Neural-network predictions for possibly hypothetical materials:

With ML-r²SCAN, we obtain for a (001)-oriented surface of In3Pd8Ni (space group Fmmm) an E_vac − EF of 4.61 eV. Calculations on a (11-20)-oriented surface of Ir6Fe5Be2Mn (space group R3m) with ML-r²SCAN yield an E_vac − EF of 4.94 eV. Calculations on the (001) surface of Ta3Ir5 (space group Cmmm) with ML-r2SCAN+rVV10 yield an E_vac − EF of 4.79 eV. With ML-r2SCAN+rVV10, we obtain for a (0001)-oriented surface of GaSc2Te (space group P63/mmc) an E_vac − EF of 4.66 eV. With ML-r²SCAN, we obtain for a (0001)-oriented surface of MnP (space group P-6m2) an E_vac − EF of 4.95 eV. Calculations on a (310)-oriented surface of AlTcZr2 (space group Cmcm) with ML-r²SCAN yield an E_vac − EF of 3.91 eV. Calculations on a (111)-oriented surface of NiCa (space group Pm-3m) with ML-GGA-PBEsol yield an E_vac − EF of 2.80 eV. With ML-r²SCAN, we obtain for a (010)-oriented surface of ThTiSi2 (space group P21/m) an E_vac − EF of 3.50 eV.